Surrogate-model predictions for real and hypothetical materials.

Cr4Co5Ir11Pt2 [P4/nmm] by ML-r²SCAN => enthalpy of formation -0.1 eV per atom
SrLaMg2Ni [P4/mmm] by ML-r²SCAN => enthalpy of formation -0.1 eV per atom
La3MgPt2 [Pmc2_1] by ML-r²SCAN => enthalpy of formation -0.9 eV per atom
ScMg4Pt15 [P4/mmm] by ML-r²SCAN => enthalpy of formation -0.7 eV per atom